# Approximate values from a learned model for possibly hypothetical materials (not first-principles results)

ML-r²SCAN run on BGe2La2Se7Si [C2, no. 5] finished: estimated band-gap energy = 1.00 eV